Estimated by a model fitted to DFT

At the ML-predicted HSE06 level, Y on Ga's site next to interstitial H in β-Ga2O3 shows a binding energy for Y_Ga(0) + H_i(+1) → Y_Ga–H_i(+1) of 0.13 eV.
According to ML-predicted HSE06, Ta on Hf's site next to interstitial Li in Hf0.5Zr0.5O2 in hafnia's polar orthorhombic form, with Hf and Zr in alternate (001) planes has a binding energy (positive if they attract) (Ta_Hf(0) + Li_i(+1) → Ta_Hf–Li_i(+1)) of 0.17 eV.
According to surrogate HSE06, the first-neighbour pair formed by Be occupying one Hf site and Al on the Hf sublattice in HfO2 [Pca21] has a binding energy with the Fermi level at the host's own trapped hole's level of 1.19 eV.
According to surrogate HSE06, Be on Ge's site next to F on O's site in rutile GeO2 (remark: shallow levels aren't counted) has a 0/-1 level relative to the VBM of 0.92 eV.